FeSb3O9 (C2/c) / ML-r²SCAN+rVV10 / bulk modulus B_0: 137 GPa
Ca6Pr2Ni11As16Ru3 (P-62m, #189) / ML-DFT-r2SCAN / formation enthalpy: -0.76 eV atom⁻¹
Ba3Dy4O9 (R-3m, #166) / ML-DFT-r2SCAN / bulk modulus B_0: 118 GPa
ZnTaS3F (P-1, #2), antisite S on the F sublattice / ML-DFT-HSE06 (remark: further charges may be stable) / donor level (+1/0) above E_v: 1.05 eV
amorphous Al59Si29Ti12 oxide / an ML model of a learned potential / volumetric mass density: 2.75 g/cm³
ScZn4NiPt2 (P-4m2, #115) / ML-DFT-r2SCAN / ħω_p: 4.97 eV
AgLiAs2S4 (P1, #1) / ML-DFT-r2SCAN / m_e*: 0.59 m0
Nb3Pt(110)/ScAl3(111) interface, lattice match 4 / ML-r²SCAN+rVV10 (remark: this method failed a lab check) / ideal work of separation: 3.81 J/m2